Surrogate-model predictions

Compound & Symmetry & Case & Method & Result \\
\hline
ceria (CeO2) & Fm-3m & La on Ce's site next to Re on Ce's site & ML-predicted HSE06 & association energy (La_Ce⁻ + Re_Ce⁺ → (La_Ce-Re_Ce)⁰, isolated defects minus complex) 0.42 eV \\
cubic BN & - & Al at the B position adjacent to F at the N position (Al_B–F_N) & ML-HSE06 & association energy (Al_B⁰ + F_N²⁺ → (Al_B-F_N)²⁺, isolated defects minus complex) 0.61 eV \\
alpha-GaN & - & C at the N position adjacent to an interstitial F atom (C_N–F_i) & surrogate HSE06 & association energy (C_N⁰ + F_i⁻ → (C_N-F_i)⁻, isolated defects minus complex) 0.63 eV \\
2H-MoS2 & P63/mmc & Al on Mo's site next to interstitial H & surrogate HSE06 & association energy (Al_Mo⁻ + H_i⁺ → (Al_Mo-H_i)⁰, isolated defects minus complex) 0.84 eV \\
zinc-blende GaP & - & O at the P position adjacent to Ta at the Ga position (O_P–Ta_Ga) & estimated HSE06 & association energy (O_P⁺ + Ta_Ga²⁺ → (O_P-Ta_Ga)³⁺, isolated defects minus complex) -0.63 eV \\
wurtzite ZnO & - & Lu at the Zn position adjacent to an interstitial Cr atom (Lu_Zn–Cr_i) & ML-estimated HSE06 & association energy (Lu_Zn⁺ + Cr_i⁰ → (Lu_Zn-Cr_i)⁺, isolated defects minus complex) 0.2 eV \\
wurtzite AlN & P63mc & As at the N position adjacent to Ca at the Al position (As_N–Ca_Al) & surrogate HSE06 & association energy (As_N²⁺ + Ca_Al⁰ → (As_N-Ca_Al)²⁺, isolated defects minus complex) 1.99 eV \\
α-quartz SiO2 & P3221 & Lu at the Si position adjacent to S at the O position (Lu_Si–S_O) & ML-HSE06 & association energy (Lu_Si⁰ + S_O⁰ → (Lu_Si-S_O)⁰, isolated defects minus complex) 1.98 eV \\
rutile TiO2 & - & F at the O position adjacent to an interstitial N atom (F_O–N_i) & ML-estimated HSE06 & association energy (F_O⁺ + N_i³⁺ → (F_O-N_i)⁴⁺, isolated defects minus complex) 0.11 eV \\
beta-Ga2O3 & C2/m & F at the O position adjacent to Sr at the Ga position (F_O–Sr_Ga) & estimated HSE06 & association energy (F_O⁺ + Sr_Ga⁻ → (F_O-Sr_Ga)⁰, isolated defects minus complex) 0.94 eV \\
zircon-type HfSiO4 & - & C at the O position adjacent to In at the Hf position (C_O–In_Hf) & ML-estimated HSE06 & association energy (C_O⁶⁺ + In_Hf⁻ → (C_O-In_Hf)⁵⁺, isolated defects minus complex) 2.48 eV \\
C & Fd-3m & N on C's site next to Pd on C's site & ML-predicted HSE06 & association energy (Fermi level at the conduction band minimum, isolated defects minus complex) 2.45 eV \\
monoclinic ZrO2 & P21/c & B at the Zr position adjacent to Hf at the Zr position (B_Zr–Hf_Zr) & surrogate HSE06 & association energy (B_Zr⁰ + Hf_Zr⁰ → (B_Zr-Hf_Zr)⁰, isolated defects minus complex) 0 eV \\
GaSb-I & - & Ag at the Ga position adjacent to an interstitial Ni atom (Ag_Ga–Ni_i) & ML-estimated HSE06 & association energy (Ag_Ga²⁻ + Ni_i⁰ → (Ag_Ga-Ni_i)²⁻, isolated defects minus complex) 0.17 eV \\
CuAu-I ordered In0.5Ga0.5As & P-4m2 & Fe at the Ga position adjacent to an interstitial F atom (Fe_Ga–F_i), ordered arrangement of the alloy atoms & surrogate HSE06 & association energy (Fe_Ga⁰ + F_i⁻ → (Fe_Ga-F_i)⁻, isolated defects minus complex) 0.19 eV \\
rutile SnO2 & P42/mnm & S at the O position adjacent to Sc at the Sn position (S_O–Sc_Sn) & surrogate HSE06 & association energy (neutral defects, isolated defects minus complex) 1.02 eV \\
cubic AlAs & - & Ni at the Al position adjacent to an interstitial Li atom (Ni_Al–Li_i) & estimated HSE06 & association energy (Fermi level at the conduction band minimum, isolated defects minus complex) 0.53 eV \\
beta-Si3N4 & - & As at the Si position adjacent to a Si-site vacancy (As_Si–V_Si) & ML-HSE06 & association energy (As_Si⁺ + V_Si³⁻ → (As_Si-V_Si)²⁻, isolated defects minus complex) 2.19 eV \\
zinc-blende Si0.5Ge0.5 & - & Nb at the Si position adjacent to an interstitial Fe atom (Nb_Si–Fe_i), ordered arrangement of the alloy atoms & surrogate HSE06 & association energy (neutral defects, isolated defects minus complex) 0.44 eV \\
diamond-cubic Ge & Fd-3m & As on Ge's site next to Zn on Ge's site & ML-predicted HSE06 & association energy (Fermi level in the middle of the gap, isolated defects minus complex) 0.87 eV \\
cubic Y2O3 & Ia-3 & Ti at the Y position adjacent to an O self-interstitial (Ti_Y–O_i) & estimated HSE06 & association energy (Ti_Y⁺ + O_i²⁻ → (Ti_Y-O_i)⁻, isolated defects minus complex) 0.96 eV \\
4H-SiC & P63mc & Bi on C's site next to interstitial H & surrogate HSE06 & association energy (Bi_C⁺ + H_i⁺ → (Bi_C-H_i)²⁺, isolated defects minus complex) 0.12 eV \\
diamond cubic Si & Fd-3m & substitutional Y atom adjacent to an interstitial Na atom (Y_Si–Na_i) & ML-predicted HSE06 & association energy (Y_Si⁻ + Na_i⁺ → (Y_Si-Na_i)⁰, isolated defects minus complex) 0.71 eV \\
2H-WS2 & P63/mmc & Al at the W position adjacent to Sc at the W position (Al_W–Sc_W) & ML-estimated HSE06 & association energy (Al_W²⁻ + Sc_W⁻ → (Al_W-Sc_W)³⁻, isolated defects minus complex) -0.76 eV \\
monoclinic HfO2 & P21/c & La at the Hf position adjacent to an interstitial N atom (La_Hf–N_i) & ML-HSE06 & association energy (Fermi level at the host's own trapped hole's level, isolated defects minus complex) 0.45 eV \\
cubic MgO & Fm-3m & N at the O position adjacent to Nb at the Mg position (N_O–Nb_Mg) & ML-estimated HSE06 & association energy (Fermi level at the valence band maximum, isolated defects minus complex) -1.5 eV \\
rhombohedral AlLaO3 & R-3c & B at the Al position adjacent to Sn at the Al position (B_Al–Sn_Al) & estimated HSE06 & association energy (B_Al⁺ + Sn_Al⁺ → (B_Al-Sn_Al)²⁺, isolated defects minus complex) 0.07 eV \\
monoclinic ZnGaInO4 & P2/m & Y at the In position adjacent to an In-site vacancy (Y_In–V_In), ordered arrangement of the alloy atoms & surrogate HSE06 & association energy (neutral defects, isolated defects minus complex) 0.19 eV \\
sapphire (Al2O3) & - & Br at the O position adjacent to Sc at the Al position (Br_O–Sc_Al) & estimated HSE06 & association energy (neutral defects, isolated defects minus complex) 0.91 eV \\
cubic ZnS & - & Ag at the Zn position adjacent to an interstitial C atom (Ag_Zn–C_i) & surrogate HSE06 & association energy (Fermi level in the middle of the gap, isolated defects minus complex) 0.54 eV \\
cuprite Cu2O & - & interstitial Cl atom adjacent to an interstitial K atom (Cl_i–K_i) & surrogate HSE06 & association energy (neutral defects, isolated defects minus complex) 1.98 eV \\
bixbyite In2O3 & - & Sr at the In position adjacent to an interstitial F atom (Sr_In–F_i) & estimated HSE06 & association energy (Sr_In⁻ + F_i⁻ → (Sr_In-F_i)²⁻, isolated defects minus complex) 0.11 eV \\